Estimates for ideal, clean interfaces

Compound, Method, Remark, Work of separation [J/m²]
Zr (0001) (P63/mmc)/SiO2 (100) (P41212), surrogate r²SCAN+rVV10, this method failed a lab check: work of separation, 2.98
NdCuS2 (001) (P21/c)/Ag2GeS3 (100) (Cmc21), surrogate r²SCAN+rVV10, -, 0.65